Properties predicted by machine learning for known or invented materials (not calculations)

With ML-r²SCAN, we obtain for AuPt2Sr2 (C2/c) a formation energy of -0.87 eV/atom.
Calculations on ScAlN2 (010) [wurtzite (10-10)]/CuGaSe2 (110) with ML-r2SCAN+rVV10 with HSE06 band edges yield a valence offset (film less substrate) of -1.33 eV.
With ML-r²SCAN, we obtain for SnGaLa5Ca (P1) a shear modulus of 18.2 GPa.
With ML-r²SCAN, we obtain for FeGaN2 (P-4m2) a shear modulus of 84 GPa.
With ML-HSE06+SOC, we obtain for In0.3125Ga0.6875As0.375P0.625/In0.0625Al0.9375As, pseudomorphic on GaAs(001) (remark: this method failed a lab check) an electron barrier from the first layer into the second of 0.08 eV.
With ML-r2SCAN with hybrid band edges, we obtain for amorphous Hf2Y2O7 on monolayer MoSe2 (remark: a learned potential made the glass; this method failed a lab check) an electron barrier of 2.65 eV.
Calculations on HfY2 (Pnma) with ML-r2SCAN+rVV10 yield a formation energy of 0.10 eV/atom.
With ML-r2SCAN, quasi-harmonic to first order, we obtain for ZnMo2C (P6_3/mmc) a mean linear thermal expansion at 300 K by r2SCAN of 7.9 10⁻⁶/K.